ML-r2SCAN with HSE06's shift gives a-P-Al-Ca-O-N (cation ratio P:Al:Ca = 58:28:14, N/(N+O) = 0.14) (remark: a learned potential made the glass; this method failed a lab check) a predicted Tauc gap of 6.4 eV. ML-r2SCAN with HSE06's shift predicts that a-AlGeCaOx (Al:Ge:Ca = 60:21:19) (remark: a learned potential made the glass; this method failed a lab check) has a predicted Tauc gap of 4.9 eV. ML-r2SCAN with HSE06's shift predicts that a-Al–Si–Sb–Te (22 at.% Al, 18 at.% Si, 36 at.% Sb and 24 at.% Te) (remark: a learned potential made the glass; this method failed a lab check) has a predicted Tauc gap of 0.8 eV. ML-r2SCAN with HSE06's shift gives a-Y–Si–As–Te (27 at.% Y, 33 at.% Si, 13 at.% As and 27 at.% Te) (remark: a learned potential made the glass; this method failed a lab check) a predicted Tauc gap of 1.5 eV. ML-r2SCAN with HSE06's shift predicts that amorphous Hf34Y27Ti21Si18 oxide (remark: a learned potential made the glass; this method failed a lab check) has a predicted Tauc gap of 4.5 eV. ML-r2SCAN with HSE06's shift predicts that a-SnInHfOx (Sn:In:Hf = 50:37:13) (remark: a learned potential made the glass; this method failed a lab check) has a predicted Tauc gap of 2.5 eV. ML-r2SCAN with HSE06's shift gives a-In–As–Te–Se (11 at.% In, 9 at.% As, 9 at.% Te and 71 at.% Se) (remark: a learned potential made the glass; this method failed a lab check) a predicted Tauc gap of 1.2 eV. ML-r2SCAN with HSE06's shift gives amorphous Al62Ba29B9 oxide (remark: a learned potential made the glass; this method failed a lab check) a predicted Tauc gap of 5.5 eV. ML-r2SCAN with HSE06's shift gives amorphous Si50B47Al3 oxide (remark: a learned potential made the glass; this method failed a lab check) a predicted Tauc gap of 8.1 eV. ML-r2SCAN with HSE06's shift gives a-LaBBaOx (La:B:Ba = 52:35:13) (remark: a learned potential made the glass; this method failed a lab check) a predicted Tauc gap of 5.5 eV. ML-r2SCAN with HSE06's shift predicts that a-Bi–As–Te–Se (39 at.% Bi, 16 at.% As, 6 at.% Te and 39 at.% Se) (remark: a learned potential made the glass; this method failed a lab check) has a predicted Tauc gap of 1.0 eV. ML-r2SCAN with HSE06's shift predicts that a-SiPAlOx (Si:P:Al = 64:21:15) (remark: a learned potential made the glass; this method failed a lab check) has a predicted Tauc gap of 7.5 eV.